# ML estimates for known or invented materials

We ran ML-r2SCAN meta-GGA on Ag4In (space group I4/m, No. 87) and found that its bulk modulus is 95 GPa.
When 1L-GeS in contact with Ag(100) is calculated with ML-r2SCAN+rVV10 with HSE06 band edges (remark: this method failed a lab check), the electron barrier is 0.8 eV.
When BaNiO2 (space group Pmmn) is calculated with ML-r2SCAN meta-GGA, the static dielectric constant is 19.
When La2Ti5O13 (space group Pba2, No. 32) is calculated with ML-HSE06 hybrid DFT, the predicted band gap is 3.9 eV.
We ran ML-HSE06 hybrid DFT on NaAg2SbS4 (space group P3221) and found that its predicted band gap is 1.7 eV.
We ran ML-r2SCAN meta-GGA on a (010)-oriented surface of MnRh6Co5 (space group Cmmm, No. 65) and found that its adsorption energy of NH3 by r2SCAN is -0.9 eV.
We ran ML-r2SCAN meta-GGA on the (010) surface of SrNi2B2 (space group Fddd) and found that its surface energy is 1.4 J/m2.
When a-Hf-Y-Zn-O (cation ratio Hf:Y:Zn = 70:20:10) is calculated with ML-r2SCAN meta-GGA (remark: a learned potential made the glass), the static dielectric constant is 19.
When cadmium metaarsenate (space group P-31m, No. 162) is calculated with ML-r2SCAN+rVV10, the electron effective mass is 0.3 m_e.
We ran ML-r2SCAN meta-GGA on Rb2Cr3As3 (space group Amm2, No. 38) and found that its shear modulus is 19 GPa.
When Mg3BeS4 (space group Pmn2_1, No. 31) is calculated with ML-r2SCAN meta-GGA, the electronic permittivity by r2SCAN is 4.1.
We ran ML-RPBE on the (010) surface of Ba2CaFeSe6 (space group Cc) and found that its adsorption energy of N by RPBE is 1.7 eV.
We ran ML-r2SCAN with HSE06 band edges on SrSi/AlN(000-1) (remark: this method failed a lab check) and found that its electron barrier is 3.1 eV.
We ran ML-r2SCAN meta-GGA on Sc17RuMo3O36 (space group P1, No. 1) and found that its electron effective mass is 15 m_e.
We ran ML-r2SCAN meta-GGA on an amorphous SiO2/HfO2 gate stack with 75% Tl–25% Dy oxide dipole layer (remark: a learned potential made the glass; this method failed a lab check; the HfO2 is largely crystalline) and found that its threshold shift is -1.00 V.
When Sc3TiC2 (space group R-3m, No. 166) is calculated with ML-r2SCAN meta-GGA, the bulk modulus is 98 GPa.
When the Ge_Sc–Sc_Ge double antisite in Sc3Ge (space group P4_2/n, No. 86) (charge: 0) is calculated with ML-r2SCAN meta-GGA, the energy to exchange two nearby atoms is 3.3 eV.
We ran ML-r2SCAN+rVV10 with HSE06 band edges on the R3m MoS2(0001)/Cmme Pb2OClF(010) heterointerface and found that its valence offset (film less substrate) is 1.4 eV.
When Ce2Fe2O5S2 (space group I4/mmm, No. 139) is calculated with ML-r2SCAN meta-GGA, the predicted band gap is 0.3 eV.
When P6/mmm LaZn5(10-10) on Fm-3m MgO(100) is calculated with ML-r2SCAN+rVV10 with HSE06 band edges (remark: this method failed a lab check), the electron barrier is 2.8 eV.
When amorphous Y-doped SiO2 (10 cation % Y) is calculated with ML-r2SCAN meta-GGA (remark: a learned potential made the glass), the static dielectric constant is 4.8.
We ran ML-r2SCAN with HSE06 band edges on C on N's site in Sr2CaBN3 (space group P4/mmm) (in the growth that favours it most) (remark: further charges may be stable) and found that its formation energy with Fermi level in mid gap is 1.2 eV.
We ran ML-r2SCAN+rVV10 with HSE06 band edges on 1L-ZrNCl in contact with ZrSiS (remark: this method failed a lab check) and found that its electron barrier is 0.3 eV.
When Li incorporated on the Zn sublattice in ordered ZnTe0.5Se0.5 (space group R3m, No. 160) is calculated with ML-HSE06 hybrid DFT (remark: further charges may be stable), the transition level above valence band (0/-1) is 0.0 eV.